Task: estimate the ML-r²SCAN result for SrCaNi2Br8 (strontium calcium nickel bromide) (I-4, No. 82).
Answer: F_vib(100 K) 13.2 meV atom⁻¹

Task: estimate the ML-r²SCAN result for KCaAlNiH8 (P-1).
Answer: F_vib(100 K) 142.8 meV atom⁻¹

Task: estimate the ML-r²SCAN result for Li5NpO6 (lithium neptunium oxide) (C2/m, No. 12).
Answer: F_vib(100 K) 64.8 meV atom⁻¹

Task: estimate the ML-r2SCAN+rVV10 result for RbCaIn2Bi3S9 (P-1).
Answer: F_vib(100 K) 24.1 meV atom⁻¹